| Formula | Symmetry | System | Theory | Remark | Result |
|---|---|---|---|---|---|
| lanthanum zirconium oxide La4Zr3O12 | P1, No. 1 | Cl on the O site (ClO) | ML-DFT-HSE06 | further charges may be stable | E(0/-1) - E_VBM 4.77 eV |
| chromium indium selenide CrInSe3 | R-3, No. 148 | (0001) slab | ML-r2SCAN+rVV10 | - | ionization potential (IP) 5.96 eV |
| C49 HfGe2 (010)/wolframite-type InNbO4 (110) interface | - | - | ML-r2SCAN+rVV10 with HSE06 band edges | this method failed a lab check | Schottky barrier height for electrons 0.80 eV |
| Cr2Rh3Zn | P4/mmm | - | ML-DFT-HSE06 | - | predicted band-gap energy 0.00 eV |
| C2/m BiSe2(100) on Fm-3m Cu(110), fit 2 | - | - | ML-r2SCAN+rVV10 | this method failed a lab check | work of separation 1.91 J/m² |
| cubic GeTe (100)/cubic CaTe (100) | - | - | ML-r2SCAN+rVV10 with HSE06 band edges | - | valence band offset Ev(GeTe) − Ev(CaTe) 0.98 eV |
| AlGaSb2 (110) covered by LaOs2 | - | - | ML-r2SCAN with HSE06 band edges | this method failed a lab check | Schottky barrier height for electrons 0.30 eV |
| thulium gallium telluride Tm5GaTe4 | C2/m, No. 12 | - | ML-r2SCAN+rVV10 | - | elastic shear modulus 39.0 GPa |